Compound & Functional & Remark & Young's modulus [GPa] \\
\hline
glassy Sb-Te-Nb-Se (26 at.% Te, 21 at.% Nb and 15 at.% Se, balance Sb) & ML-r²SCAN+rVV10 & a learned potential made the glass & 34.7 \\
glassy silicon germanium yttrium oxide (Si$_{0.84}$Ge$_{0.11}$Y$_{0.05}$O$_{1.975}$) & ML-r²SCAN+rVV10 & a learned potential made the glass & 65 \\
glassy hafnium phosphorus oxide (Hf$_{0.87}$P$_{0.13}$O$_{2.065}$) & ML-r²SCAN+rVV10 & a learned potential made the glass & 130 \\
glassy Al-Sc-O (cation ratio Al:Sc = 65:35) & ML-r²SCAN+rVV10 & a learned potential made the glass & 143 \\
amorphous Zr67Co26Ba7 oxide & ML-r²SCAN+rVV10 & a learned potential made the glass & 118 \\
amorphous K54Si31Cu8Ga7 oxide & ML-r²SCAN+rVV10 & a learned potential made the glass & 35.0 \\
glassy HfSiON (28.3 at.% Hf, 10 at.% Si, 32.1 at.% O and 29.6 at.% N) & ML-r²SCAN+rVV10 & a learned potential made the glass & 157 \\
glassy HfLaSiON (24.2 at.% Hf, 9 at.% La, 5.9 at.% Si, 35.3 at.% O and 25.6 at.% N) & ML-r²SCAN+rVV10 & a learned potential made the glass & 127 \\
glassy Te-Ge-As-Sb (34 at.% Ge, 15 at.% As and 7 at.% Sb, balance Te) & ML-r²SCAN+rVV10 & a learned potential made the glass & 27.1 \\
glassy Si$_{0.716}$C$_{0.284}$:H (12 at.% H, density 2.535 g/cm³) & ML-r²SCAN+rVV10 & a learned potential made the glass & 163 \\
glassy S-Hf-Sb (25 at.% Hf and 20 at.% Sb, balance S) & ML-r²SCAN+rVV10 & a learned potential made the glass & 44.6 \\
glassy scandium titanium hafnium oxide (Sc$_{0.51}$Ti$_{0.39}$Hf$_{0.1}$O$_{1.745}$) & ML-r²SCAN+rVV10 & a learned potential made the glass & 135 \\